Estimates, from a fitted model

# ML-estimated energy gap [eV]; ML-estimated thermal conductivity [W/(m K)]; ML-estimated melting point [K]; ML-estimated bulk modulus B [GPa]
KGd0.96Tm0.04Te2: 2.24 1.5 1600 28.7
BrCdInS2: 2.50 1.1 1100 39.6
Cd0.24Ga0.8Sb0.76Te0.2: 0.76 4.9 970 55
CaCu2.25Ba0.75Ti4O12: 1.92 2.4 1800 176
K2Si(IO3)6: 4.04 0.9 720 28.1
SrHo2NiO5: 2.56 2.5 2300 143
ScCs0.05Ag0.95P2Se6: 1.61 2.1 1100 31.0
RbInTe2: 1.88 0.9 1000 17.4
Te0.03C0.97: 2.33 130 1900 122
Mn0.28TePb0.72: 0.52 1.0 1100 36.3
Mn2Cu6SnS8: 1.12 2.1 1100 74
Sb0.21Bi0.79OI: 1.73 0.9 860 34.6
Lu2CuB8Te16: 0.92 1.7 1100 30.0
Nd1.8La0.2SO2: 4.22 4.6 2300 110
CsZnSbSe3: 1.86 0.56 920 18.3
ZnC2(OP)2: 3.31 3.5 740 24.2